ML estimates for materials that may not exist:

[ML-HSE06] Li3V4O12 (P1), (011) face, from the bulk band edges: ionization potential (IP) = 8.58 eV
[ML-r²SCAN] K2BaSiTe4 (I-42m), (100) face: ionization potential (IP) = 5.38 eV
[ML-r²SCAN] largely disordered MgSr on top of a-HfO2, interfacial oxygen 2 nm⁻² (remark: a learned potential made the glass): unrelaxed interfacial separation energy per unit area = 2.91 J/m2
[ML-r²SCAN] CdHgSO (P21), (201) face: ionization potential (IP) = 5.99 eV
[ML-r2SCANh] Sr9CeThZrN10 (Cmmm) (remark: without LO-TO splitting): highest Γ-point phonon frequency = 598 cm-1
[ML-r2SCAN+rVV10 with HSE06 band edges] single-layer PdS2/Bi(0001) (remark: this method failed a lab check): n-type Schottky barrier = 0.43 eV
[ML-r²SCAN] Ti4V2Ga2Ge4N3 (C2/c): shear modulus G = 94 GPa
[ML-r²SCAN] non-crystalline Sr28.3Si16.6O41.8N13.2 (remark: a learned potential made the glass): formation energy E_f = -2.63 eV/atom
[ML-r2SCAN+rVV10] amorphous Hf71Nb20Bi9 oxide (remark: a learned potential made the glass): ΔEf = -3.38 eV/atom
[ML-r2SCAN with HSE06's shift] non-crystalline Si27Ca16.6O28.2N28.2 (remark: a learned potential made the glass; this method failed a lab check): estimated optical band gap Eg from the Tauc plot = 4.90 eV
[ML-HSE06] Sm3AgSiTe7 (P63): electronic dielectric constant = 9.6
[ML-r2SCAN+rVV10 with HSE06 band edges] NdMg2(110) (Fd-3m)/KIO3(11-20) (R3m) (remark: this method failed a lab check; 4f levels left out): n-type Schottky barrier = 1.01 eV
[ML-r²SCAN] Co (Fm-3m), dilute Ag dopant: solution energy relative to the elemental solute = 1.72 eV
[ML-r²SCAN] Ho5Zn6Ga4Co15 (Im-3): shear modulus G = 57 GPa
[ML-HSE06] HgAlSeBr (P3m1): estimated band-gap energy = 2.38 eV
[ML-r2SCAN+rVV10] amorphous Nb15Sn85 (remark: a learned potential made the glass): ΔEf = 0.14 eV/atom